Surrogate-model predictions

When TiIr₃(110) on a BiI₃(01-12) substrate is calculated with ML-predicted r2SCAN+rVV10 (remark: this method failed a lab check: work of separation), the work of separation is 2.04 J/m².
We ran ML-predicted r2SCAN+rVV10 on TiAl₃(001) on a Cr₃Si(110) substrate and found that its work of separation is 4.41 J/m².
When In₆S₇(001) on an AcCl₃(10-10) substrate is calculated with ML-predicted r2SCAN+rVV10, the work of separation is 0.31 J/m².
We ran ML-predicted r2SCAN+rVV10 on P4/mbm Hf3Si2(110) on C2/c Ta6S(001) and found that its work of separation is 4.53 J/m².
We ran ML-predicted r2SCAN+rVV10 on Immm V3B4(112) on Pnnm CaBr2(100) (remark: this method failed a lab check: work of separation) and found that its work of separation is 0.74 J/m².
We ran ML-predicted r2SCAN+rVV10 on YB₂(11-20) on a CaWO₄(112) substrate (remark: this method failed a lab check: work of separation) and found that its work of separation is 1.14 J/m².
We ran ML-predicted r2SCAN+rVV10 on F-43m InP(100) on Cmcm BaZnOS(010) and found that its work of separation is 0.54 J/m².
We ran ML-predicted r2SCAN+rVV10 on TmNiSb(110) on a Sr₂SnS₄(100) substrate and found that its work of separation is 1.13 J/m².